Machine-learning estimates for possibly hypothetical materials:

Within ML-r2SCAN+rVV10, a L12 NbRh₃(100)/rhombohedral Sb₂Te₂Se(0001) junction (remark: this method failed a lab check) is found to have a separation work of 2.3 J/m^2.
Within ML-r2SCAN+rVV10, an orthorhombic ditungsten carbide (010)/cubic zirconia(110) junction (remark: this method failed a lab check) is found to have a separation work of 2.6 J/m^2.
a bcc niobium(110)/orthorhombic Ru₂Si(010) junction was studied in ML-r2SCAN+rVV10 (remark: this method failed a lab check), where its separation work equals 5.2 J/m^2.
Within ML-r2SCAN+rVV10, a triclinic CaGe₂O₅(010)/fcc copper(100) junction (remark: this method failed a lab check) is found to have a separation work of 1.2 J/m^2.
Within ML-r2SCAN+rVV10, an α-Ta(100)/NaCl-type lutetium nitride (100) junction (remark: this method failed a lab check) is found to have a separation work of 2.3 J/m^2.
P63/mmc PdTe(0001) on P-3m1 Ta2C(01-11) was studied in ML-r2SCAN+rVV10 (remark: this method failed a lab check), where its separation work equals 2.5 J/m^2.
Within ML-r2SCAN+rVV10, an orthorhombic AgCu₂PS₄(010)/cubic silicon(100) junction, lattice match 2 (remark: this method failed a lab check) is found to have a separation work of 1.2 J/m^2.
Within ML-r2SCAN+rVV10, a cubic LuNiSb(100)/fcc copper(100) junction (remark: this method failed a lab check) is found to have a separation work of 2.5 J/m^2.
an orthorhombic zinc orthostannate (100) [spinel (110)]/orthorhombic potassium aurate (010) junction was studied in ML-r2SCAN+rVV10 (remark: this method failed a lab check), where its separation work equals 0.9 J/m^2.
Within ML-r2SCAN+rVV10, an α-Ga(100)/cubic vanadium nitride (100) junction (remark: this method failed a lab check) is found to have a separation work of 1.1 J/m^2.
Within ML-r2SCAN+rVV10, Fm-3m LiI(100) on I-42m Zr3GeO8(001) (remark: this method failed a lab check) is found to have a separation work of 0.8 J/m^2.
a scheelite-type SrZnF₄(001)/trigonal germanium dioxide (10-10) junction was studied in ML-r2SCAN+rVV10 (remark: this method failed a lab check), where its separation work equals 1.8 J/m^2.
a zircon-type yttrium orthovanadate (110)/rock-salt magnesium oxide (100) junction was studied in ML-r2SCAN+rVV10 (remark: this method failed a lab check), where its separation work equals 0.7 J/m^2.
an α-Pt₂Si(101)/α-B₆O(10-11) junction was studied in ML-r2SCAN+rVV10 (remark: this method failed a lab check), where its separation work equals 2.8 J/m^2.
Fd-3m Gd2Ti2O7(100) on Fd-3m C(100) was studied in ML-r2SCAN+rVV10 (remark: this method failed a lab check), where its separation work equals 1.8 J/m^2.
a cubic titanium nitride (100)/pyrite-type palladium diarsenide (100) junction was studied in ML-r2SCAN+rVV10 (remark: this method failed a lab check), where its separation work equals 1.2 J/m^2.